Estimates, from a fitted model

# ML-estimated formation energy [eV per atom]; ML-estimated highest optical phonon frequency [cm⁻¹]
Ir₂Se₃O₇ | -0.8 781
Ga₇S₁₀ | -1.1 406
Ag2Sb | 0.01 147
LaCo0.4Fe0.6O2.992 | -2.8 666
BiPb₃ | -0.06 72.4
FeI₁.₉₉F₀.₀₁ | -0.41 222
SrCr₂NiH₂O₆ | -2.0 1783
BrCoO₃ (space group Pca2₁, No. 29) | -0.56 779
BaBi2Sb2F18 | -2.6 658
Cs₅As₈ | -0.51 279
GdXeOF₃ | -2.4 670
PPt₃ (space group R3̄c, No. 167) | -0.37 389
B₅P (space group P6₃/mmc, No. 194) | -0.38 1041
K2N6Ni | -0.01 1779
SrLiBrO | -2.5 512
AlCdH₄BrO₄ | -1.6 3300
Be₂Cl | -0.75 782
KBrCl2 (space group Pnma) | -1.2 324
SnAu₃ | -0.10 136
LaGa5 (space group P6/mmm) | -0.43 243
Mo₇O₃ | -0.71 503
Cs2SnF6 | -3.0 564
Co₃As | -0.14 305
CeFe₁₈Si₃C₂ | -0.20 526
Ti5Br8 | -1.4 282
HC₄OBr₃ (space group Pna2₁, No. 33) | -0.07 2815
HfO (space group R-3m) | -2.8 484
InFe | 0.02 241
CaBr₁.₈Cl₀.₂ | -2.4 231
Ti0.96Mg0.04O2 | -3.3 822
Bi₂O₂Mo₂ | -0.9 511
Ag₈SbPS₇ | -0.20 463